At the ML-r2SCAN+rVV10 level, ordered SrTe₀.₂Se₀.₈ (R-3m) shows a compression modulus of 44.6 GPa.

At the ML-r2SCAN+rVV10 level, the interface between Fe(110) and C(110) (diamond type) (remark: this method failed a lab check) shows a work of separation of 5.15 J/m2.

According to ML-HSE, Cu₃GeO₂(AsO₄)₂ (P2₁/m) has an estimated band gap of 3.80 eV.

At the ML-r²SCAN level, the actinium–yttrium anti-site defect pair in AcY₇O₁₂ (I2₁2₁2₁) (charge: 0) shows an energy required to interchange two atoms on nearby lattice sites of -0.05 eV.

According to ML-r²SCAN, SrSn₂Rh₉ (R-3m) has a plasma frequency ωp of 3.36 eV.

According to an ML model of a dielectric-dependent hybrid + SOC, the AgTaO₃/KNbO₃ heterojunction, coherently strained to (001)-oriented SrSnO₃ (remark: this method failed a lab check) has a ΔEv (AgTaO₃ relative to KNbO₃) of 0.33 eV.

At the ML-r²SCAN level, ZrNb₂C₃ (Aem2) shows a compression modulus of 283 GPa.

According to ML-r2SCAN+rVV10, ordered Hg₀.₁₂₅Zn₀.₈₇₅Te (F-43m) (at 300 K) has a κL (isotopically pure) of 4.7 W/mK.

According to ML-HSE, Cd2VCl6 (P21/c) has an estimated band gap of 3.08 eV.

At the ML-r2SCAN+rVV10 with HSE06 band edges level, cubic K₂Pt(110) on a tetragonal K₂PdCl₄(001) substrate shows a ΔEv (K₂Pt relative to K₂PdCl₄) of 2.28 eV.

At the ML-r²SCAN level, NaAuO2 (Cmcm) shows an effective hole mass of 2.17 m_0.

According to ML-r2SCAN+rVV10, Sr4GeSe5 (I4) has an effective hole mass of 1.31 m_0.

According to ML-r2SCAN+rVV10 with HSE06 band edges, the tetragonal Nb₅Si₃(110)/cuprite Cu₂O(110) interface (remark: this method failed a lab check) has an n-type SBH of 0.73 eV.

At the ML-r2SCAN, quasi-harmonic to first order level, Ra₆Dy₄Mg₂₃Cd₂ (R-3m) shows a r2SCAN-calculated average linear thermal expansivity at T = 300 K of 18.9 ×10⁻⁶ K⁻¹.

At the ML-r2SCAN+rVV10 with HSE06 band edges level, P63mc PbI2(0001) [4H polytype] on I4/mcm Ba3SiO5(001), fit 2 shows a ΔEv (PbI₂ relative to Ba₃SiO₅) of -1.56 eV.

At the ML-r2SCAN+rVV10 level, GaAl6Sb7 (Pmna) shows an effective hole mass of 0.41 m_0.

At the ML-HSE level, amorphous Se22B11Te67 (remark: a learned potential made the glass) shows an estimated Eg excluding tail states of 1.36 eV.

According to ML-r2SCAN+rVV10 with HSE06 band edges, the hexagonal Ti₂AlC(0001)/cubic HfO₂(111) interface (remark: this method failed a lab check) has an n-type SBH of 1.02 eV.

At the ML-r2SCAN+rVV10 with HSE06 band edges level, rhombohedral BaSiF₆(11-20) on a cubic ZnS(111)B substrate, fit 4 shows a ΔEv (BaSiF₆ relative to ZnS) of -4.57 eV.

At the ML model of a learned potential level, amorphous Te-As (26 at.% As, balance Te) shows a ρ of 5.62 g/cm^3.

According to ML-HSE, ordered Na₁.₅Li₀.₅PtF₆ (P321) has an optical permittivity ε_opt of 2.18.

According to ML-r2SCAN with HSE06 band edges, Pt₇Cu in contact with AlGaN₂(10-10) (remark: this method failed a lab check) has an n-type SBH of 2.29 eV.

At the ML-r2SCAN+rVV10 level, a film of perovskite Ti₃AlN(100) on orthorhombic Ni₂Si(100) (remark: this method failed a lab check) shows a work of separation of 4.23 J/m2.

At the ML-r²SCAN level, amorphous S-Ge-Si-As (17 at.% Ge, 14 at.% Si and 12 at.% As, balance S) (remark: a learned potential made the glass) shows a DC dielectric constant of 7.8.